Machine-learning estimates, not calculations

GaAs (gallium arsenide), pair made of sulfur incorporated on the arsenic sublattice and fluorine incorporated on the arsenic sublattice; estimated HSE; association energy for (F_As-S_As)⁻ formed from F_As²⁻ + S_As⁺ (energy cost of separating the pair): 1.06 eV